Estimated by a model fitted to DFT

Crystal & Method & Remark & W_sep [J/m2] \\
\hline
Cmcm LaRh(010) on R32 Ni3S2(01-12) & ML-r2SCAN+rVV10 & - & 2.53 \\
V2C(110)/V(110) interface & ML-r2SCAN+rVV10 & this method has passed no lab check, and failed one on pairs that react & 4.95 \\
trigonal CaMg2N2(10-11) on a tetragonal GeO2(100) substrate & ML-r2SCAN+rVV10 & - & 0.91 \\
P-3m1 MgCl2(0001) on P-3m1 ThCu2P2(10-11) & ML-r2SCAN+rVV10 & - & 0.28 \\
Fm-3m Pb(111) on Cmcm SrSn(010) & ML-r2SCAN+rVV10 & - & 0.85 \\
tetragonal FePd(001) on a rhombohedral KDyS2(10-14) substrate & ML-r2SCAN+rVV10 & this method failed a lab check: work of separation & 1.52 \\
cubic ZrB12(100) on a cubic YB12(100) substrate & ML-r2SCAN+rVV10 & - & 5.4 \\
I41/amd HfSiO4(101) on I41/amd TiO2(101) & ML-r2SCAN+rVV10 & - & 1.34 \\